According to ML-r²SCAN+rVV10 with HSE06 band edges, the interface between Rh(111) and MgTiO$_{3}$(10$\bar{1}$4) has an electron barrier height of 1.54 eV. According to ML-r²SCAN+rVV10 with HSE06 band edges, the interface between Re(0001) and HfGeO$_{4}$(112) has an electron barrier height of 2.69 eV. According to ML-r²SCAN+rVV10 with HSE06 band edges, the interface between Pt$_{3}$Sn(111) and ScN(001) has an electron barrier height of 0.08 eV. According to ML-r²SCAN+rVV10 with HSE06 band edges, the interface between Sn(100) and CaWO$_{4}$(112) has an electron barrier height of 1.27 eV. At the ML-r²SCAN+rVV10 with HSE06 band edges level, the interface between Re(0001) and bixbyite-structured In$_{2}$O$_{3}$(110) shows an electron barrier height of -0.33 eV. At the ML-r²SCAN+rVV10 with HSE06 band edges level, the interface between Ir(111) and PbF$_{2}$(110) shows an electron barrier height of 2.93 eV. At the ML-r²SCAN+rVV10 with HSE06 band edges level, NiAl(110) on SrMoO4(112) (scheelite structure) shows an electron barrier height of 0.85 eV. According to ML-r²SCAN+rVV10 with HSE06 band edges, the interface between Zr(0001) and KCl(110) has an electron barrier height of 1.38 eV. According to ML-r²SCAN+rVV10 with HSE06 band edges, the interface between TiN(001) and CaZrO$_{3}$(001) has an electron barrier height of 1.17 eV. At the ML-r²SCAN+rVV10 with HSE06 band edges level, the interface between Cu$_{3}$Au(111) and tetragonal zirconia-structured ZrO$_{2}$(101) shows an electron barrier height of 1.75 eV. At the ML-r²SCAN+rVV10 with HSE06 band edges level, the interface between Be(0001) and HfSiO$_{4}$(101) shows an electron barrier height of 3.92 eV.